Machine-learning estimates, not calculations

{"compound": "Pn-3m Cu2O(110) on F-43m CdSe(110)", "method": "ML-estimated r²SCAN+rVV10", "work of separation [J/m²]": 1.17}
{"compound": "P63/mmc Ti(0001) on Pmn21 Cu2ZnSiS4(110)", "method": "ML-estimated r²SCAN+rVV10", "remark": "this method failed a lab check: work of separation", "work of separation [J/m²]": 2.26}
{"compound": "trigonal HfS2(0001) on top of rhombohedral BiI3(0001)", "method": "ML-estimated r²SCAN+rVV10", "work of separation [J/m²]": 0.19}
{"compound": "orthorhombic CsS(010) on top of 4H-CdBr2(0001) [4H polytype]", "method": "ML-estimated r²SCAN+rVV10", "work of separation [J/m²]": 0.22}
{"compound": "cubic RuAl(100) on top of hexagonal Pd2Ge(10-10)", "method": "ML-estimated r²SCAN+rVV10", "work of separation [J/m²]": 4.32}
{"compound": "monoclinic Pt5Se4(001) on top of hexagonal Mg(0001)", "method": "ML-estimated r²SCAN+rVV10", "work of separation [J/m²]": 1.91}
{"compound": "cubic RuAl(110) on top of cubic Ca(110)", "method": "ML-estimated r²SCAN+rVV10", "work of separation [J/m²]": 2.17}
{"compound": "I4/mmm Rb2HgO2(001) on R-3 CaPdF6(11-20)", "method": "ML-estimated r²SCAN+rVV10", "work of separation [J/m²]": 0.76}
{"compound": "P4/mmm TiAlN2(110) [rock salt (100)] on Pca21 PtGeSe(100)", "method": "ML-estimated r²SCAN+rVV10", "remark": "this method failed a lab check: work of separation", "work of separation [J/m²]": 1.93}
{"compound": "rhombohedral NiS(11-20) on top of rhombohedral Bi(0001)", "method": "ML-estimated r²SCAN+rVV10", "work of separation [J/m²]": 0.51}
{"compound": "cubic TaN(100) on top of hexagonal Dy(0001)", "method": "ML-estimated r²SCAN+rVV10", "work of separation [J/m²]": 2.84}
{"compound": "β-Ta2N(10-10) on top of post-perovskite CaPtO3(110)", "method": "ML-estimated r²SCAN+rVV10", "remark": "this method failed a lab check: work of separation", "work of separation [J/m²]": 4.98}
{"compound": "cubic SrPd2(110) on top of orthorhombic Ir2Si(001)", "method": "ML-estimated r²SCAN+rVV10", "work of separation [J/m²]": 3.34}
{"compound": "P6/mmm YSi2(10-10) on I-42m V3S(100)", "method": "ML-estimated r²SCAN+rVV10", "work of separation [J/m²]": 3.03}
{"compound": "Ca(001)/rock salt-structured SrO(001) stack", "method": "ML-estimated r²SCAN+rVV10", "remark": "this method failed a lab check: a work of adhesion's change between two substrates", "work of separation [J/m²]": 0.6}
{"compound": "B32 LiGa(111) on top of cubic GaP(111)A", "method": "ML-estimated r²SCAN+rVV10", "remark": "this method failed a lab check: work of separation", "work of separation [J/m²]": 1.36}